These calculated values have been blurred a little, so none is exact

α-quartz SiO2, interstitial F by approximate HSE06 (remark: F_i can rearrange into a lower defect) => E(0/-1) − E_VBM 1.46 eV
wurtzite GaN, P on N's site next to interstitial H by approximate HSE06 => +1/-1 charge-state transition energy above the VBM 2.49 eV
SiC [F-43m], Mg migration by the interstitial mechanism, 3C, charge +2 by approximate r2SCAN => kinetic barrier to long-range diffusion (in all three dimensions) 3.03 eV
wurtzite AlN [P63mc], one Zr atom in place of a host Al atom and Sc on the Al sublattice on neighbouring sites by approximate HSE06 => binding energy at E_F = the valence band's top -0.11 eV
sapphire (Al2O3), C on Al's site next to Si on Al's site by approximate HSE06 => ε(0/-1) measured down from the conduction band edge 2.2 eV
m-HfO2, N at a site normally held by O immediately neighbouring S substituting for O by approximate HSE06 (remark: a level of N_O–S_O may be missing) => binding energy (positive if they attract) (between neutral defects) -0.05 eV